# Approximate values from a learned model for real and hypothetical materials

With ML-r²SCAN+U, we obtain for FeTi6SbO16 (P-1) (remark: without LO-TO splitting) a highest zone-center phonon of 813 cm-1. With ML-r²SCAN+U, we obtain for Zn2MnWO6 (Cm) (remark: without LO-TO splitting) a highest zone-center phonon of 840 cm-1. Calculations on Ba2LuO4 (P21/m) with ML-r²SCAN (remark: without LO-TO splitting) yield a highest zone-center phonon of 639 cm-1. Calculations on BeAl4As4Te (P-3) with ML-r²SCAN (remark: without LO-TO splitting) yield a highest zone-center phonon of 483 cm-1. Calculations on Ac5Y10Al6O6 (R-3) with ML-r²SCAN (remark: without LO-TO splitting) yield a highest zone-center phonon of 404 cm-1. Calculations on PdGeF6 (R-3) with ML-r²SCAN (remark: without LO-TO splitting) yield a highest zone-center phonon of 635 cm-1. With ML-r²SCAN, we obtain for KCuPO4 (Cmce) (remark: without LO-TO splitting) a highest zone-center phonon of 1155 cm-1. Calculations on Cs2CuGaI6 (Imm2) with ML-r²SCAN+rVV10 (remark: without LO-TO splitting) yield a highest zone-center phonon of 206 cm-1. With ML-r²SCAN, we obtain for Ag15Sb3As2Se15 (P4/nnc) (remark: without LO-TO splitting) a highest zone-center phonon of 227 cm-1. With ML-r²SCANh, we obtain for HfTaO4 (C2/m) (remark: without LO-TO splitting) a highest zone-center phonon of 833 cm-1. With ML-r²SCAN, we obtain for Co2Hg3Pt (P321) (remark: without LO-TO splitting) a highest zone-center phonon of 219 cm-1. With ML-r²SCAN+rVV10, we obtain for Lu3AuO6 (P-1) (remark: without LO-TO splitting) a highest zone-center phonon of 672 cm-1. Calculations on Rb10Zr3Cd2P4Se21 (Cmce) with ML-r²SCAN+rVV10 (remark: without LO-TO splitting) yield a highest zone-center phonon of 459 cm-1. Calculations on Ag3Nb7O19 (P63/m) with ML-r²SCAN (remark: without LO-TO splitting) yield a highest zone-center phonon of 924 cm-1. Calculations on ZnAl2Te3O (P1) with ML-r²SCAN+rVV10 (remark: without LO-TO splitting) yield a highest zone-center phonon of 618 cm-1. With ML-r²SCAN+rVV10, we obtain for K3MgSn2Sb3Te9 (P21/m) (remark: without LO-TO splitting) a highest zone-center phonon of 214 cm-1.